Compound & Space group & System & Theory & Remark & Result \\
\hline
a-Ta$_{0.35}$Pb$_{0.35}$Ti$_{0.3}$O$_{1.82}$ & - & - & ML-r2SCAN meta-GGA & a learned potential made the glass & static dielectric constant ε$_{0}$ 24 \\
cubic Ca3 O12 Si3 W2 & Ia$\bar{3}$d, No. 230 & - & ML-PBEsol+U & - & ε(0) 10 \\
orthorhombic Mg$_{3}$MoAs$_{4}$ (magnesium molybdenum arsenide) & Pmn2$_{1}$, No. 31 & iron dopant on a magnesium site (Fe$_{Mg}$) & ML-r²SCAN with HSE06 band edges & further charges may be stable & (0/1-) level relative to the valence band maximum 1.2 eV \\
a-Se$_{0.39}$Te$_{0.24}$As$_{0.17}$Sb$_{0.13}$Ge$_{0.07}$ & - & - & an ML model of a learned potential & - & density ρ 4.9 g cm⁻³ \\
monoclinic Sn$_{17}$O$_{47}$ (tin oxide) & P2/m, No. 10 & - & ML-r2SCAN meta-GGA & - & shear modulus 66 GPa \\
triclinic As6 Be2 Ge2 Si1 Sr1 & P1, No. 1 & - & ML-HSE06 hybrid DFT & - & estimated VBM–CBM gap 0.9 eV \\
hexagonal Ca$_{6}$PtSb$_{2}$ (calcium platinum antimonide) & P$\bar{6}$2m, No. 189 & (10$\bar{1}$0) surface & ML-r²SCAN+rVV10 & - & work function 2.7 eV \\
Li2TaO5 & Pnnm & - & ML-r2SCAN meta-GGA & - & estimated VBM–CBM gap 2.2 eV \\
orthorhombic TaAg$_{8}$Pd$_{3}$S$_{4}$ (tantalum silver palladium sulfide) & Cmcm, No. 63 & - & ML-r2SCAN meta-GGA & - & shear modulus 21 GPa \\
triclinic C$_{26}$H$_{26}$Se$_{2}$S$_{4}$ & P1, No. 1 & - & ML-r²SCAN+rVV10 & - & estimated VBM–CBM gap 2.0 eV \\
cubic ZrAl intermetallic & Pm$\bar{3}$m, No. 221 & (110) surface & ML-r2SCAN meta-GGA & - & E$_{ads}$ of OH (r2SCAN) -1.9 eV \\
monoclinic Mg1 O8 Ru1 Se2 & C2/m, No. 12 & - & ML-HSEsol & - & estimated VBM–CBM gap 2.6 eV \\